Surrogate-model predictions

formula & space group & case & method & remark & result \\
\hline
antiferrodistortive SrTiO3 & - & iron-sodium pair (Fe_Ti–Na_Sr) & ML-estimated HSE06 & shallow levels aren't counted & charge-state transition level (+1/0) referenced to the VBM 0.43 eV \\
zincblende GaAs & F-43m, #216 & vacancy-iron pair (V_Ga–Fe_i) & surrogate HSE06 & shallow levels aren't counted & charge-state transition level (0/-1) referenced to the VBM 0.18 eV \\
monoclinic HfO2 & P21/c & As on Hf's site next to a vacancy of Hf & estimated HSE06 & shallow levels aren't counted & charge-state transition level (-5/-7) referenced to the VBM 5.57 eV \\
zincblende SiGe & - & nickel-silicon pair (Ni_i–Si_i), ordered alloy structure & surrogate HSE06 & shallow levels aren't counted & charge-state transition level (+2/+1) referenced to the VBM 0.4 eV \\
rhombohedral LaAlO3 & R-3c & K on La's site next to a vacancy of O & ML-predicted HSE06 & - & binding energy (neutral pair from neutral constituents, energy cost of separating the pair) 7.26 eV \\
wurtzite GaN & P6_3mc, #186 & vacancy-chlorine pair (V_Ga–Cl_i) & surrogate HSE06 & - & binding energy (Fermi energy at the valence band edge, energy cost of separating the pair) 2.33 eV \\
tungstenite (WS2) & P6_3/mmc, #194 & beryllium-selenium pair (Be_W–Se_S) & ML-HSE06 & - & binding energy (Fermi energy at the conduction band edge, energy cost of separating the pair) 0.02 eV \\
β-Ga2O3 & C2/m, #12 & beryllium-oxygen pair (Be_Ga–O_i) & ML-HSE06 & shallow levels aren't counted & charge-state transition level (+1/0) referenced to the VBM 1.02 eV \\
alpha-Al2O3 & - & hafnium-copper pair (Hf_Al–Cu_i) & estimated HSE06 & - & binding energy (Fermi energy at the conduction band edge, energy cost of separating the pair) 1.42 eV \\
HfZrO4 & Pc, #7 & calcium-yttrium pair (Ca_Hf–Y_Zr), ordered alloy structure & estimated HSE06 & - & binding energy ((Ca_Hf–Y_Zr)^-1 formed from Ca_Hf^0 + Y_Zr^-1, energy cost of separating the pair) 0.3 eV \\
zincblende CdTe & F-43m, #216 & fluorine-vacancy pair (F_Te–V_Te) & estimated HSE06 & shallow levels aren't counted & charge-state transition level (+3/+1) under the CBM 0.69 eV \\
wurtzite AlN & P6_3mc, #186 & interstitial oxygen (O_i) diffusion, q=+2 & ML-estimated r2SCAN & - & migration barrier 2.18 eV \\
diamond cubic Si & - & oxygen-platinum pair (O_Si–Pt_Si) & ML-estimated HSE06 & shallow levels aren't counted & charge-state transition level (+1/0) referenced to the VBM 0.43 eV \\
4H-SiC & P63mc & Ag on C's site next to O on C's site & ML-estimated HSE06 & - & binding energy ((Ag_C–O_C)^-2 formed from Ag_C^-2 + O_C^0, energy cost of separating the pair) 2.25 eV \\
zinc-blende InP & F-43m & Zn on In's site next to interstitial Cr & ML-estimated HSE06 & - & binding energy (neutral pair from neutral constituents, energy cost of separating the pair) 1.68 eV \\
tetragonal ZrO2 & P4_2/nmc, #137 & interstitial carbon (C_i) diffusion, q=+4 & estimated r2SCAN & - & migration barrier 1.44 eV \\
ceria (CeO2) & Fm-3m & Cd on Ce's site next to interstitial Cu & estimated HSE06 & shallow levels aren't counted & charge-state transition level (+2/+1) referenced to the VBM 0.53 eV \\
anatase TiO2 & I4_1/amd, #141 & niobium-scandium pair (Nb_Ti–Sc_Ti) & ML-HSE06 & - & binding energy ((Nb_Ti–Sc_Ti)^+1 formed from Nb_Ti^+1 + Sc_Ti^0, energy cost of separating the pair) 0.02 eV \\
h-BN & P6_3/mmc, #194 & strontium-lithium pair (Sr_B–Li_i) & ML-predicted HSE06 & - & binding energy ((Sr_B–Li_i)^0 formed from Sr_B^-1 + Li_i^+1, energy cost of separating the pair) 2.6 eV \\
Si2N2O & Cmc21 & Al on Si's site next to interstitial Na & ML-estimated HSE06 & shallow levels aren't counted & charge-state transition level (0/-2) referenced to the VBM 5.96 eV \\
rutile SnO2 & P4_2/mnm, #136 & beryllium-calcium pair (Be_Sn–Ca_Sn) & estimated HSE06 & shallow levels aren't counted & charge-state transition level (+1/0) referenced to the VBM 0.41 eV \\
rhombohedral YOF & R-3m, #166 & interstitial iodine (I_i) diffusion, q=+1 & ML-HSE06 & - & migration barrier 1.26 eV \\
Cu2O & Pn-3m, #224 & lanthanum-lithium pair (La_Cu–Li_Cu) & estimated HSE06 & shallow levels aren't counted & charge-state transition level (+1/0) referenced to the VBM 1.57 eV \\
zincblende ZnSe & F-43m, #216 & zinc-vacancy-assisted migration of zinc-site titanium, q=-1 & ML-estimated r2SCAN & - & migration barrier 1.5 eV \\